# Estimates from a network trained on simulations for known or invented materials

ML-r2SCAN run on AuCu2InMg2Ni2 (space group #11) finished: transverse sound speed = 2.2 km/s
ML-r2SCAN run on Tb2FeGe4 (space group Ibam) finished: transverse sound speed = 2.5 km/s
ML-r2SCAN run on B4CrNiTiY (space group #44) finished: transverse sound speed = 5.2 km/s
ML-r2SCAN run on CCuNb3 (space group #63) finished: transverse sound speed = 3.2 km/s
ML-r2SCAN+rVV10 run on Hg9S4Te8Zn3 (space group #5) finished: transverse sound speed = 1.4 km/s
ML-r2SCAN run on zinc-blende nickel mononitride finished: transverse sound speed = 2.8 km/s
ML-r2SCAN run on PdPS (space group Pmn21) finished: transverse sound speed = 2.5 km/s
ML-r2SCAN run on AlIn4Ru2V (space group #47) finished: transverse sound speed = 2.6 km/s
ML-r2SCAN run on BeGa2Ag3Ge2 (space group Pmm2) finished: transverse sound speed = 1.7 km/s
ML-r2SCAN run on GeMn3Pd6Pt2Ta3 (space group #123) finished: transverse sound speed = 2.3 km/s
ML-r2SCAN run on AsGaO6Zn2 (space group #146) finished: transverse sound speed = 3.6 km/s
ML-r2SCAN run on Ca2CuIrN (space group #123) finished: transverse sound speed = 2.7 km/s